Learned estimates of DFT results (not simulated directly).

formula, space group, system, theory, remark, result
orthorhombic Cs2 Pd1 Te2, Pmmn, H at an interstitial site, "an ML model of the study of a defect (r2SCAN+rVV10, against HSE06's band edges, with one trapped carrier's self-interaction removed)", further charges may be stable, defect formation energy at mid-gap under the most favorable growth conditions 1.68 eV
monoclinic GeS2 (germanium disulfide), P2_1/c, Pb dopant on a Ge site, "an ML model of the study of a defect (r2SCAN+rVV10, against HSE06's band edges)", further charges may be stable, defect formation energy at mid-gap under the most favorable growth conditions 1.33 eV
monoclinic Cu2 Mg1 Se3 Si1 Te1, Cm, "Pd dopant on a Cu site, in the growth that favours it most", ML-r2SCAN with HSE06 band edges, further charges may be stable, energy of defect formation with the Fermi level at the gap centre 1.60 eV
rhombohedral ZnTiO3 (zinc metatitanate), R-3, H at an interstitial site, "an ML model of the study of a defect (r2SCAN, against HSE06's band edges)", further charges may be stable, defect formation energy at mid-gap under the most favorable growth conditions 0.40 eV